Estimates from a network trained on simulations for real and hypothetical materials (not simulated directly):

[ML-r2SCAN and r2SCAN+rVV10] Tl3TaS4 [I-43m]: optical dielectric constant = 6.26